Note: every value here is a machine-learned estimate of the named method's result; none was calculated or measured. Some random noise has been added.

ML-estimated HSE06 predicts the neutral binding energy (referenced to the two isolated neutral defects, positive if pairing is favoured) for Cl substituting for O directly beside the La vacancy in La2O3 to be 4.1 eV.
Density functional theory with ML-estimated r2SCAN puts the segregation energy (best interface site versus semiconductor bulk, negative values favour pile-up) for interstitial Al located at the Si(001)/TiSb boundary (remark: an idealized interface) at -2.24 eV.
The ML-estimated HSE06 value of the total vacancy-dopant binding energy for a dopant-vacancy complex of composition InSb3V in Si (remark: all defects neutral) is 6.6 eV.
Evaluating the best-site segregation energy (interface minus semiconductor interior) for the Fe_i defect at the plane of contact between ScPd3 and Si(001) (remark: an idealized interface) with ML-estimated r2SCAN gives -2.16 eV.
System: one Hf atom in an interstitial position with B substituting for Ge as its nearest neighbour in germanium; functional: ML-estimated HSE06; pair binding strength (energy by which the neutral pair lies below its separate neutral constituents): about 1.1 eV.
The complex binding energy (sum of the two neutral formation energies minus that of the neutral pair) that ML-estimated HSE06 assigns to an adsorbed H atom as a nearest neighbour of Mg occupying one W site in monolayer WS2 is 2.2 eV.
ML-estimated r2SCAN+rVV10 relaxed work of separation (cost per unit area of detaching the film, with the impurity on the more favourable face) for anti-CdI2-type Ta2C(01-11) coated with Hf(0001), with 0.75 ML of Al at the boundary (remark: this method has passed no lab check, and failed one on pairs that react): 3.8 J/m2.
The ML-estimated r2SCAN+rVV10 value of the interfacial work of separation for the Ag(001)-on-rock salt-type TiN(001) interface carrying B at 11.2 atoms per nm² (remark: this method has passed no lab check, and failed one on pairs that react) is 2.20 J/m2.
Turning to a single B atom replacing Ge placed at the amorphous Tm0.9Zn0.1O1.45-on-Ge(001) interface (remark: an idealized interface; a learned potential made the glass), the ML-estimated r2SCAN best-site segregation energy (interface minus semiconductor interior) amounts to -3.83 eV.
The ML-estimated r2SCAN result for the relaxed interfacial work of separation of Cu(111) deposited over 1.2e15 atoms/cm² of B on cuprite-type Cu2O(111) (remark: not checked against measurements) is about 2.1 J/m2.
